Learned estimates of DFT results (not calculations).

Cs2InNaP2 (Ibam) | ML-r2SCAN+rVV10 | effective mass of holes: 1.36 m_0
amorphous Te78Nb16La6 oxide | ML-r2SCAN+rVV10 (remark: a learned potential made the glass) | volumetric mass density: 5.45 g/cm^3